Estimates, from a fitted model

For each compound: ML-estimated bulk modulus [GPa]; ML-estimated volume per atom [Å³]; ML-estimated shear modulus [GPa]; ML-estimated total thermal conductivity [W/(m K)]
cubic Sm₂EuO₄ (space group No. 220) is 119, 15.5, 58, 2.3
MnRuSn is 114, 16.7, 56, 6.7
Gd₃Dy₆Cr₅O₂₁ is 179, 12.0, 94, 2.8
niobium monohydride is 175, 10.2, 68, 48
Ho2GaBiC2O5 is 96, 14.6, 43.3, 2.4
tetragonal Ag₂Bi (space group No. 139) is 72, 21, 20.1, 27
Na(RuSb₃)₄ is 99, 23, 46.9, 2.2
K₆Ni₆PtS₁₀ is 28.1, 22, 13.9, 1.9
Ge₅S₄Se is 38.0, 21, 22.2, 1.4
VNO is 119, 11.3, 62, 10
SrBSi₃O₈ is 99, 11.9, 58, 2.2
ZrTa₂ is 143, 20, 34.1, 16
Zr₃SiC₂ is 174, 14.8, 123, 28